# Approximate values from a learned model for real and hypothetical materials

Calculations on BaAs8 in P-1, No. 2 with ML-r2SCAN meta-GGA yield an estimated band gap of 0.58 eV. Calculations on the interface between HfSn and H-terminated diamond(110) with ML-r2SCAN meta-GGA yield an interface energy of 0.13 J/m². With ML-r2SCAN+rVV10, we obtain for Li3Nb3Ga4Cu6S18 in Fmmm, No. 69 (remark: without LO-TO splitting) a highest zone-center phonon frequency of 453 cm-1. With ML-r2SCAN meta-GGA, we obtain for AcSnZr in I4_1md, No. 109 a shear modulus of 29.0 GPa. With ML-r2SCAN+rVV10, we obtain for Fm-3m Au(111) on P4mm BaTiO3(100) (remark: this method failed a lab check) a work of separation of 0.85 J/m². Calculations on amorphous TaYOxNy (Ta:Y = 55:45, O:N = 7:93) with ML-r2SCAN meta-GGA (remark: a learned potential made the glass) yield a static dielectric constant of 22.9. Calculations on CaHfO3/CaHfxTi1−xO3 (x = 0.5) grown on PbSnO3(001) with an ML model of a dielectric-dependent hybrid with spin–orbit coupling (remark: this method failed a lab check) yield a hole barrier from the first layer into the second of -0.27 eV. With ML-r2SCAN+rVV10, we obtain for PbSn3Br8 in R-3m, No. 166 a bulk modulus of 15.6 GPa. With ML-r2SCAN with HSE06 band edges, we obtain for Ni3Ge on CdTe(001) (remark: this method failed a lab check) an electron barrier of 0.43 eV. With ML-r2SCAN+rVV10, we obtain for the AlS bilayer (remark: this method failed a lab check) a work of separation of 0.225 J/m². Calculations on Cu8Nb7MoO32 in P1, No. 1 with ML-r2SCAN+U+rVV10 yield a formation energy of -1.85 eV/atom. With ML-HSE06 hybrid DFT, we obtain for Tl3UF8 in P1, No. 1 an electronic permittivity of 2.99. Calculations on PbAs2O4 in P4_2/mbc, No. 135 with ML-HSE06 hybrid DFT yield an electronic permittivity of 4.03. Calculations on TlNaBi2SnSe3S2 in R3m, No. 160 with ML-r2SCAN+rVV10 yield a bulk modulus of 40.9 GPa. With ML-r2SCAN+rVV10, we obtain for the ZnAl2Te4(100)/Nb4Sb5(100) [I4/m] interface (remark: this method failed a lab check) a work of separation of 0.53 J/m². Calculations on K4Tl3ScO8 in R-3m with ML-HSE06 hybrid DFT yield a formation energy of -1.45 eV/atom. With ML-r2SCAN+U, we obtain for a neutral oxygen-site vacancy (VO) in FeNb2O7 in C2/c, No. 15 (oxygen-rich environment) a formation energy of 0.63 eV. Calculations on CaSnO3/NaSbO3 on SrTiO3(001) with an ML model of a dielectric-dependent hybrid with spin–orbit coupling (remark: this method failed a lab check) yield an electron barrier from the first layer into the second of -1.99 eV. Calculations on Na2Mn2S3 in C2/c, No. 15 with ML-r2SCAN and HSE06 yield an electronic permittivity of 4.29. With an ML model of the study of a defect (r2SCAN+rVV10, against HSE06's band edges), we obtain for promethium on the magnesium site (PmMg) in MgIn2SnAs4 in I-42m, No. 121 (remark: further charges may be stable) a defect's formation energy in mid-gap, under the growth that favours it of 1.58 eV. With ML-r2SCAN+rVV10, we obtain for the Sr2Nb5O9(001)/TiO2(110) [P4_2/mnm] interface (remark: this method failed a lab check) a work of separation of 1.52 J/m². Calculations on the (110) face of Ba2Au2Ga in C2/m, No. 12 with ML-r2SCAN meta-GGA yield a work function of 2.22 eV. With ML-r2SCAN with hybrid band edges, we obtain for a Ti0.8Ga0.2O1.9 gate dielectric on 4H-SiC (remark: a learned potential made the glass; this method failed a lab check) an electron barrier of -0.25 eV. With ML-r2SCAN meta-GGA, we obtain for SeLuON in Pmc2_1, No. 26 a formation energy of -1.83 eV/atom.